# Predictions of a model fitted to DFT for possibly hypothetical materials

ML-r2SCAN predicts that ScInAs2O8 (Cc, #9) (at T = 300 K) has a monoisotopic lattice thermal conductivity of 4.4 W/(m K).
ML-r2SCAN predicts that BaHg3Te4 (P-43m, #215) has a mean κ_lat at 300 K with no phonon–isotope scattering (r2SCAN phonon BTE) of 0.312 W/(m K).
ML-r²SCAN+rVV10 gives Ba2AgFeTe4 (I-42m, #121) (at T = 300 K) a monoisotopic lattice thermal conductivity of 0.69 W/(m K).
ML-r²SCAN+rVV10 predicts that InNaS2 (I-42d, #122) has a mean κ_lat at 300 K with no phonon–isotope scattering (r2SCAN phonon BTE) of 2.36 W/(m K).
ML-r²SCAN+U gives Ca2Ag3RuO6 (C2/m) (at 300 K) a monoisotopic lattice thermal conductivity of 7.9 W/(m K).
ML-r2SCAN predicts that NiIn7Nb7Sb2O32 (C2/c, #15) (at T = 300 K) has a monoisotopic lattice thermal conductivity of 2.40 W/(m K).
ML-r²SCAN+rVV10 predicts that Sn3Cu4Zn2Be8Te14O4 (C2, #5) has a mean κ_lat at 300 K with no phonon–isotope scattering (r2SCAN phonon BTE) of 5.2 W/(m K).
ML-r²SCAN+U predicts that CoMgSiO4 (F-43m, #216) (at T = 300 K) has a monoisotopic lattice thermal conductivity of 23.2 W/(m K).
ML-r2SCAN gives TaHf3CaRa2LiO12 (P1, #1) (temperature: 300) a mean κ_lat at 300 K with no phonon–isotope scattering (r2SCAN phonon BTE) of 1.59 W/(m K).
ML-r2SCAN gives ZnGa2SiN4 (Cmc21) (temperature: 300) a mean κ_lat at 300 K with no phonon–isotope scattering (r2SCAN phonon BTE) of 86 W/(m K).
ML-r2SCAN gives Zn3MgS4 (P-43m, #215) (temperature: 300) a mean κ_lat at 300 K with no phonon–isotope scattering (r2SCAN phonon BTE) of 20.4 W/(m K).
ML-r2SCAN gives Sb2TeS2 (R-3m) a mean κ_lat at 300 K with no phonon–isotope scattering (r2SCAN phonon BTE) of 1.28 W/(m K).
ML-r²SCAN+rVV10 predicts that SnHf6Pt7S28 (R-3, #148) (temperature: 300) has a mean κ_lat at 300 K with no phonon–isotope scattering (r2SCAN phonon BTE) of 8.9 W/(m K).
ML-r2SCAN predicts that Mg2Gd3Si3O11N (F222, #22) (at T = 300 K) has a monoisotopic lattice thermal conductivity of 4.0 W/(m K).
ML-r²SCAN+U predicts that CuFeO3H2F (P21/m, #11) (at T = 300 K) has a monoisotopic lattice thermal conductivity of 6.7 W/(m K).
ML-r2SCAN gives InPrRaO4 (P21/c, #14) (at T = 300 K) a monoisotopic lattice thermal conductivity of 1.75 W/(m K).